Formula  Space group  System  Theory  Energy of formation [eV]
Rb7Ti11O24  C2/m  neutral O vacancy, O-rich  ML-r2SCAN  5.87